These calculated values have been blurred a little, so none is exact

- diamond cubic Si, Au on Si's site next to P on Si's site: approximate HSE06 (remark: at or just beyond a band edge in HSE06) ε(-1/-2) above the valence band maximum 1.32 eV
- α-quartz SiO2, N on O's site next to a vacancy of O: approximate HSE06 (remark: N_O–v_O(+2) has rearranged away from the named sites; N_O–v_O(+1) has rearranged away from the named sites) ε(+2/+1) − E_V 0.57 eV
- MgO (Fm-3m), nearest-neighbour pair of Na on the Mg sublattice and an empty Mg lattice site: approximate HSE06 binding energy of the neutral pair 1.07 eV
- bixbyite Y2O3, Zn_Y-V_Y pair with charge -4: approximate r2SCAN (remark: The guest and the vacancy have formal charges of one sign, so they may repel, and be kept together only by the definition) diffusion barrier (in all three dimensions) 2.7 eV
- monoclinic HfO2, N atom at an interstitial site next to a N atom at an interstitial site: approximate HSE06 (remark: N_i–N_i(+6) may not be converged; N_i can rearrange into a lower defect) reaction energy gain for N_i(+3) + N_i(+3) → N_i–N_i(+6) -1.67 eV
- beta-Si3N4 (P63/m), substitutional C on the Si site next to B on the Si sublattice: approximate HSE06 (remark: some electrons of B_Si–C_Si(-4) may be the host's own; B_Si–C_Si(-4) may not be converged) E(-3/-4) − E_VBM 5.78 eV
- 4H-SiC (P63mc), magnesium substituting for silicon next to magnesium at a silicon site: approximate HSE06 (remark: Mg_Si–Mg_Si can rearrange into a lower defect) neutral-state association energy 0.15 eV
- monoclinic ZrO2, S in interstitial configuration [-2]: approximate HSE06 (remark: r2SCAN's barrier changed by +0.90 eV from the smaller supercell to the larger, so it may not be converged in the cell's size; The r2SCAN search in 240 sites also met a path whose top is at only about 1.1 eV) migration enthalpy (within the (1 0 0) plane) 2.22 eV
- rutile TiO2, complex of Ga on the Ti site and Mg at a Ti site: approximate HSE06 (remark: sensitive to the host's soft mode; the host may rearrange around Ga_Ti–Mg_Ti(+2)) fixed-charge binding energy (q = +2) 0.32 eV
- wurtzite AlN, Be on Al's site next to Si on Al's site: approximate HSE06 (remark: at or just beyond a band edge in HSE06) transition level for 0/-2 relative to the VBM 6.09 eV
- BN (F-43m), chlorine migration by the interstitial mechanism, zinc-blende, charge +1: approximate HSE06 migration enthalpy (in all three dimensions) 2.47 eV
- rhombohedral YOF, Ga in interstitial configuration [+3]: approximate r2SCAN (remark: In r2SCAN a form with the displaced host atom further from the guest, or the host further rearranged, lies up to 0.4 eV below the lowest compact form; In r2SCAN the search met a form with two or more host atoms on other elements' sites, 2.1 eV under the path's top) diffusion barrier (within the (0 0 1) plane) 1.91 eV
- wurtzite GaN, Sn on interstitial sites in charge state +4: approximate HSE06 (remark: In r2SCAN a form with the displaced host atom further from the guest, or the host further rearranged, lies up to 0.5 eV below the lowest compact form) diffusion barrier (within the (0 0 1) plane) 1.59 eV
- molybdenite (MoS2) (P63/mmc), empty S lattice site immediately neighbouring C on the S sublattice: approximate HSE06 neutral complex dissociation energy 1.57 eV
- diamond, O on C's site: approximate HSE06 -1/-2 ionization level above the VBM 5.79 eV
- CdTe (F-43m), migration of interstitial Be, zinc-blende, charge +2: approximate r2SCAN rate-limiting migration barrier (in all three dimensions) 0.56 eV
- bixbyite In2O3 (Ia-3), nearest-neighbour configuration of Si occupying one In site and the Mg-on-In substitution: approximate HSE06 (remark: the host may rearrange around Mg_In–Si_In(+2); the host may rearrange around Mg_In(+1)) reaction energy gain for Mg_In(+1) + Si_In(+1) → Mg_In–Si_In(+2) 1.24 eV
- 2H-WS2, Mo_W-H_i complex: approximate HSE06 distance of the +1/0 level below the conduction band 0.55 eV
- GaAs (F-43m), Ca on the Ga site paired with a Ga vacancy in the -4 charge state, zinc-blende: approximate r2SCAN (remark: The guest and the vacancy have formal charges of one sign, so they may repel, and be kept together only by the definition; The r2SCAN search in 216 sites also met a path whose top is at only about 1.9 eV; The lowest form's or the saddle's largest moves, in the smaller cell and then in HSE06, add up to over 0.8 Å, so HSE06's value is less sure) migration barrier (in all three dimensions) 2.38 eV
- HfZrO4 (Pc), first-neighbour pair formed by a single Y atom replacing Hf and one Y atom in place of a host Zr atom, an ordered alloy: approximate HSE06 (remark: the host may rearrange around Y_Hf–Y_Zr(+2); the host may rearrange around Y_Hf–Y_Zr(+1)) energy of the +2/+1 transition above the valence band top 0.78 eV
- B3 AlAs, C on As's site next to Si on Al's site: approximate HSE06 binding energy, neutral complex from neutral partners 2.6 eV
- zinc-blende InP, Be at a site normally held by In next to the P-on-In substitution: approximate HSE06 binding energy of the complex formed via Be_In(-1) + P_In(+1) → Be_In–P_In(0) 0.56 eV
- La2O3, Ru(i) with charge +2, hexagonal: approximate r2SCAN (remark: If the spin changes on the way, to 2 unpaired electrons, the barrier in r2SCAN could be as low as 2.71 eV; If the spin changes on the way, to 2 unpaired electrons, the barrier in HSE06 could be as low as 2.69 eV) activation energy for migration (within the (0 0 1) plane) 3.06 eV
- hafnon, HfSiO4, complex of Ti at a Hf site and a V_Hf vacancy: approximate HSE06 defect-pair binding energy for Ti_Hf(0) + v_Hf(-2) → Ti_Hf–v_Hf(-2) 0.84 eV
- BAs (F-43m), Be interstitial in the +2 charge state, zinc-blende: approximate r2SCAN rate-limiting migration barrier (in all three dimensions) 0.95 eV
- In0.5Ga0.5As, with In and Ga in alternate (001) planes (the real alloy is mostly random), complex of a S atom occupying an As site and Te replacing an As atom: approximate HSE06 binding energy of the neutral pair 0.17 eV
- α-Al2O3 (R-3c), Zr at an Al site beside a F_O substitution: approximate HSE06 (remark: some electrons of F_O–Zr_Al(-3) may be the host's own) fixed-charge binding energy (q = -3) 2.96 eV
- litharge-type SnO, Ga atom occupying a Sn site next to the Sn vacancy: approximate HSE06 binding energy (positive if they attract) (between neutral defects) 1.43 eV
- β-Ga2O3, C_O-Ti_Ga complex: approximate HSE06 transition level for +1/-1 relative to the VBM 2.95 eV
- crystalline InGaZnO4, with Ga and Zn ordered in rows, extra H atom between lattice sites and the In vacancy on neighbouring sites: approximate HSE06 (remark: the host may rearrange around v_In–H_i(+1)) thermodynamic +1/-1 level above the valence band 1.19 eV
- fcc Ir, vacancy-mediated Zn_Ir (V_Ir partner): approximate r2SCAN kinetic barrier to long-range diffusion (in all three dimensions) 2.4 eV
- GeO2 (P3121), vacancy-mediated F diffusion, α-quartz, on O's site, paired with a vacancy of O, charge +3: approximate r2SCAN (remark: The guest and the vacancy have formal charges of one sign, so they may repel, and be kept together only by the definition; In r2SCAN a form with the empty site further from the guest, or the host further rearranged, lies up to 0.2 eV below the lowest compact form) long-range migration barrier (along [0 0 1]) 2.05 eV